Estimates, from a fitted model

# ML-estimated band gap [electron volts]; ML-estimated formation enthalpy per atom [eV/atom]; ML-estimated coefficient of thermal conductivity [W/(cm K)]
In$_{0.1}$Sn$_{0.9}$Te = 0.26 -0.30 0.0158
Mg$_{0.55}$Ni$_{0.45}$O = 3.95 -2.25 0.160
Fe$_{0.2}$B$_{0.8}$N = 2.80 -0.96 0.265
LiIn$_2$CuS$_4$ = 2.03 -0.86 0.0376
Rb3TlO2 = 1.98 -1.15 0.0094
Cs$_2$NaSmF$_6$ = 9.43 -3.59 0.0100
Y6Hf4S17 = 1.65 -2.12 0.0141
Zn$_{0.74}$Be$_{0.26}$S = 4.12 -1.09 0.069